Q: What does ML-HSE06 on a learned potential's paths give for C migration by the vacancy mechanism in C9H17NO2 (P-1) (charge: 3, path: the easiest)?
A: The migration energy ΔE_m is 1.03 eV.

Task: estimate the ML-r²SCAN on a learned potential's paths result for oxygen vacancy hopping in barium hafnium iridium oxide Ba₈HfIrO₁₂ (I4, no. 79) (path: the easiest).
Answer: migration energy ΔE_m 1.20 eV

Q: What does ML-HSE06 on a learned potential's paths give for O migration by the vacancy mechanism in GeZrO4 (P-1) (charge: -2, path: the easiest)?
A: The migration energy ΔE_m is 0.83 eV.

Task: estimate the ML-r²SCAN on a learned potential's paths result for Clᵢ diffusion in Y₃Si₂O₈Cl (C2/c, no. 15) (ion charge: -1, path: the easiest).
Answer: migration energy ΔE_m 0.23 eV

Task: estimate the ML-HSE06 on a learned potential's paths result for oxygen vacancy hopping in NaLi₃SiO₄ (I4₁/a, no. 88) (ion charge: -2, path: the easiest).
Answer: migration energy ΔE_m 0.89 eV

Task: estimate the ML-HSE06 on a learned potential's paths result for oxygen vacancy hopping in hexagonal perovskite Ba₅Nb₄O₁₅ (ion charge: -2, path: the easiest).
Answer: migration energy ΔE_m 1.02 eV

Task: estimate the ML-r²SCAN on a learned potential's paths result for Mo migration by the vacancy mechanism in Mo3Ga (Pm-3n) (path: the easiest).
Answer: migration energy ΔE_m 1.56 eV

Q: What does ML-HSE06 on a learned potential's paths give for S migration by the interstitial mechanism in Lu2HgS4 (Fd-3m) (path: the easiest)?
A: The migration energy ΔE_m is 0.53 eV.